Estimates, from a fitted model

compound | ML-estimated band-gap energy [eV]
CsPbI₁.₄Br₁.₆: 2.14
CuGePbS₀.₇₉Se₂.₂₁: 1.32
N0.9Ga0.1: 4.60
NiO₀.₉₇F₀.₀₃: 3.86
ILuTe: 2.30
NbNdO₆Sr₂: 3.88
Mg₂Ge₀.₉Hf₀.₁Se₄: 2.01
PbS₃Tl₄: 0.85
O₁.₉S₀.₁: 3.52
N₂O₉SeSr₂: 4.37
LaBaNaSe3 (Cmcm): 2.87
Rh₁.₉Ga₀.₁O₃: 1.59
Ca₂GaNdO₅ (No. 4): 5.01
Cs₂Sn₃Te₈Zn: 1.16
Ti₀.₉₉Cu₀.₀₁S₂: 0.75
Ba₂P₆Zn₇: 0.81